a (310)-oriented ordered Sr₀.₈Ca₀.₂O surface in I4/m was studied in ML-r²SCAN, where its ionization potential equals 3.78 eV. The (0001) surface of Cr5O12 in R-3 was studied in ML-r²SCAN+U, where its ionization potential equals 7.82 eV. The (10-1) surface of Sr21B6N20 in Pm was studied in ML-r²SCAN, where its ionization potential equals 2.07 eV. a (110)-oriented Co₂O₅Si surface in Pnnm was studied in ML-r²SCAN, where its ionization potential equals 7.01 eV. Within ML-r²SCAN, a (102)-oriented BBaBiS₂Te₂ surface in P2₁2₁2 is found to have an ionization potential of 5.06 eV. Within ML-r²SCAN, a (010)-oriented AuO₂Rb surface in Pmmm is found to have an ionization potential of 2.46 eV. Within ML-r²SCAN, a (120)-oriented ordered Cd₀.₅Zn₀.₅SnN₂ surface in Pmn2₁ is found to have an ionization potential of 5.30 eV. a (100)-oriented GeS₄Sr₂ surface in Ama2 was studied in ML-r²SCAN, where its ionization potential equals 5.12 eV. Within ML-GGA-PBEsol, the (110) surface of AgBeIn2V3O12 in C2/c is found to have an ionization potential of 6.72 eV. Within ML-r²SCAN, a (102)-oriented AsCdNSi surface in I2₁2₁2₁ is found to have an ionization potential of 5.16 eV. Within ML-r²SCAN, a (130)-oriented I₃KSr surface in Cmcm is found to have an ionization potential of 5.92 eV. a (001)-oriented GeKLaSe₄ surface in P2₁ was studied in ML-r²SCAN+rVV10, where its ionization potential equals 4.34 eV. The (100) surface of BaAc2Se4 in I-42d was studied in ML-r²SCAN+rVV10, where its ionization potential equals 4.69 eV. Within ML-r²SCAN+rVV10, a (112̄0)-oriented ordered ZnTe₀.₈Se₀.₂ surface in R3m is found to have an ionization potential of 5.52 eV. a (112̄3)-oriented HfIn₃Se₈Y₃ surface in R3̄m was studied in ML-r²SCAN, where its ionization potential equals 4.44 eV. The (100) surface of RbMgSb in P1 was studied in ML-r²SCAN, where its ionization potential equals 2.28 eV. The (10-14) surface of CaNiO3 in R-3 was studied in ML-r²SCAN, where its ionization potential equals 5.50 eV. Within ML-r²SCAN+rVV10, a (101̄0)-oriented O₂Pm₂Se surface in P3̄m1 (remark: 4f levels left out) is found to have an ionization potential of 5.71 eV. a (110)-oriented Al₆Ca₄O₁₂Se surface in I4̄3m was studied in ML-r²SCAN, where its ionization potential equals 4.34 eV. Within ML-r²SCAN+U, a (110)-oriented Fe₄MoO₈Zn surface in F4̄3m is found to have an ionization potential of 4.76 eV. a (010)-oriented ordered Ge₀.₇₅Si₀.₂₅O₂ surface in C2/m was studied in ML-r²SCAN+rVV10, where its ionization potential equals 8.16 eV. a (101̄4)-oriented KMg₄P₃ surface in R3̄m was studied in ML-r²SCAN+rVV10, where its ionization potential equals 3.79 eV. Within ML-r²SCAN, a (100)-oriented GaO₆Pr₂Sc surface in P2₁/c (remark: 4f levels left out) is found to have an ionization potential of 6.11 eV. The (101) surface plane of lanthanum diselenide (LaSe₂) in P2₁/c was studied in ML-r²SCAN+rVV10, where its ionization potential equals 4.94 eV. a (011̄2)-oriented As₃Be₃Sc surface in R3̄ was studied in ML-r²SCAN, where its ionization potential equals 4.66 eV. The (213̄4) surface plane of zinc metatitanate (ZnTiO₃) in R3̄ was studied in ML-r²SCAN, where its ionization potential equals 7.03 eV. Within ML-r²SCAN, the (001) surface plane of niobium oxide arsenate (NbAsO₅) in C2/c is found to have an ionization potential of 7.78 eV. a (112̄0)-oriented AlBePSe surface in R3m was studied in ML-r²SCAN, where its ionization potential equals 5.97 eV. The (211) surface of BaSrHf2O6 in Fm-3m was studied in ML-r²SCAN, where its ionization potential equals 5.54 eV. a (101)-oriented Ac₂MgTe₆Ti surface in P2₁/c was studied in ML-r²SCAN+rVV10, where its ionization potential equals 5.04 eV. Within ML-r²SCAN, a (120)-oriented Ga₂N₃Sc surface in P4₂/m is found to have an ionization potential of 4.85 eV. a (010)-oriented Gd₇LuNb₈O₃₂ surface in C2 was studied in ML-r²SCAN, where its ionization potential equals 7.39 eV.